Machine-learning estimates (not first-principles results).

Formula  Symmetry  Case  Functional  Remark  Result
Pm-3m ThTe(110) on Cmcm BaPdS2(110)  -  -  ML-r2SCAN+rVV10 with HSE06 band edges  this method failed a lab check  Schottky barrier Φ_n -0.06 eV
Hf3TiCr8  P3m1  (01-12) surface  ML-r²SCAN  -  work function φ 3.94 eV
Sc2Se2Te  C2, #5  -  ML-r2SCAN and r2SCAN+rVV10  -  static k value 22.0
Mg3NbAu4  Pmmm  -  ML-r²SCAN  -  predicted electronic band gap 0.00 eV
Al2LiSr(021) surface  Cmcm, #63  -  ML-r2SCAN+rVV10  -  surface energy γ 0.82 J/m^2
Cd0.1875Mg0.8125S0.6875Te0.3125–Hg0.375Zn0.0625Mg0.5625Se heterointerface on a (110) ZnTe substrate  -  -  ML-HSE06 with spin–orbit coupling  this method failed a lab check  valence band lineup (first layer measured from the second layer) 0.12 eV
GeO6Ta2  C2/c, #15  -  ML-r²SCAN  -  predicted electronic band gap 2.67 eV
GaN  F-43m, #216  substitutional Si on the Ga site  ML-HSE06  further charges may be stable  transition level ε(+/0) measured from the VBM 2.98 eV